Machine-learning estimates, not calculations

β-Ga2O3 (C2/m), nearest-neighbour pair of the H_i defect and the Sr-on-Ga substitution by estimated HSE06 -> binding energy for E_F pinned at the host's own trapped hole's level 0.13 eV
β-Si3N4, Zn replacing a Si atom beside Si on the N site by ML-estimated HSE06 -> binding energy with the Fermi level at the valence band's top 7.02 eV
HfZrO4 (Pc), nearest-neighbor pair of interstitial beryllium and iron substituting for zirconium, an ordered alloy by ML-estimated HSE06 -> binding energy for all-neutral constituents 5.97 eV
wurtzite ZnO (P63mc), Fe interstitial and interstitial K on neighbouring sites by surrogate HSE06 -> charge-neutral pair binding energy 0.08 eV
crystalline InGaZnO4, with Ga and Zn ordered in rows, Sr-on-Ga substitution adjacent to a single O vacancy by surrogate HSE06 -> binding energy of the pair in charge state -1 0.56 eV
α-quartz SiO2 (P3221), substitutional Be on the Si site and the C-on-Si substitution on neighbouring sites by surrogate HSE06 -> association energy for Be_Si(0) + C_Si(+1) → Be_Si–C_Si(+1) 1.35 eV
α-Al2O3 (R-3c), Cu at an interstitial site with substitutional C on the Al site as its nearest neighbour by surrogate HSE06 -> binding energy at E_F = the conduction band's bottom 4.17 eV
monoclinic ZrO2, single Y atom replacing Zr paired with a vacant Zr site at nearest-neighbour distance by ML-predicted HSE06 -> stabilization energy of the pair in Y_Zr(-1) + v_Zr(-2) → Y_Zr–v_Zr(-3) 0.07 eV
monoclinic HfO2, single Be atom replacing Hf adjacent to the Nb-on-Hf substitution by estimated HSE06 -> fixed-charge binding energy (q = +2) 0.17 eV
bulk 2H-MoS2, 1NN complex of substitutional Se on the S site with Ga substituting for Mo by ML-HSE06 -> association energy for Ga_Mo(-2) + Se_S(0) → Ga_Mo–Se_S(-2) 0.04 eV
wurtzite AlN, C_N-Cl_i complex by ML-estimated HSE06 -> binding energy of the +3 complex 1.22 eV
zinc-blende InP, Ba_In-Cu_i complex by ML-HSE06 -> binding energy of the complex formed via Ba_In(-1) + Cu_i(+1) → Ba_In–Cu_i(0) 0.5 eV
beta-SiC, nearest-neighbor pair of substitutional Sn on the Si sublattice and Cl in place of one C atom by surrogate HSE06 -> binding energy evaluated at the conduction band's bottom 0.3 eV
hexagonal La2O3 (P-3m1), C_O-Cl_i pair by surrogate HSE06 -> pair binding energy for a Fermi level at mid-gap 1.95 eV
germanium, nearest-neighbour configuration of N substituting for Ge and one Se atom in place of a host Ge atom by ML-HSE06 -> binding energy (positive if they attract) (N_Ge(-1) + Se_Ge(+2) → N_Ge–Se_Ge(+1)) 1.97 eV
α-quartz GeO2, substitutional Y on the Ge site in the first coordination shell of a single Cl atom replacing O by estimated HSE06 -> binding energy for all-neutral constituents 4.76 eV
zinc-blende SiGe, Sc occupying one Si site with As on the Ge sublattice as its nearest neighbour, an ordered alloy by ML-predicted HSE06 -> binding energy with the Fermi level at mid-gap 0.82 eV
C (Fd-3m), complex of a Be atom occupying a C site and interstitial F by surrogate HSE06 -> binding energy (positive if they attract) (Be_C(-2) + F_i(-1) → Be_C–F_i(-3)) -1.86 eV
diamond cubic Si, Ni atom at an interstitial site next to an extra, interstitial Si atom by surrogate HSE06 -> E_B (neutral) 0.79 eV
cuprite Cu2O, Zr occupying one Cu site directly beside the Mg_Cu substitutional defect by ML-predicted HSE06 -> binding energy in the neutral charge state 0.83 eV
zinc-blende AlAs, In on Al's site next to Mg on Al's site by estimated HSE06 -> binding energy of the -1 complex -0.01 eV
zircon-type HfSiO4, Mn on Hf's site next to Na on Hf's site by ML-HSE06 -> binding energy (positive if they attract) (Mn_Hf(+1) + Na_Hf(-1) → Mn_Hf–Na_Hf(0)) 0.83 eV
cubic Y2O3 (Ia-3), Lu on Y's site next to interstitial F by estimated HSE06 -> neutral complex dissociation energy 0.08 eV
wurtzite GaN (P63mc), Hf at a Ga site beside As on the N site by ML-estimated HSE06 -> binding energy in the neutral charge state -0.17 eV